Machine-learning estimates, not calculations

Within ML-estimated r2SCAN+rVV10, the fcc Cu (110)/cubic Li2Se (110) interface (remark: this method failed a lab check: work of separation) is found to have a work of separation of 1.16 J m-2.